Surrogate-model predictions

* silicon, O occupying one Si site with Au at a site normally held by Si as its nearest neighbour: ML-estimated HSE06 complex binding energy for total charge 0 2.1 eV
* zinc-blende GaAs, nitrogen on the arsenic site paired with a Na_i interstitial: estimated HSE06 binding energy of the pair in charge state +1 -0.13 eV
* InGaZnO4 in P2/m, nearest-neighbor pair of P in place of one O atom and substitutional Li on the Ga sublattice, an ordered alloy: surrogate HSE06 (remark: shallow levels aren't counted) +1/-1 level relative to the VBM 2.49 eV
* C in Fd-3m, Ge_C-Sc_C pair: estimated HSE06 binding energy (positive if they attract) (Ge_C(0) + Sc_C(0) → Ge_C–Sc_C(0)) -0.13 eV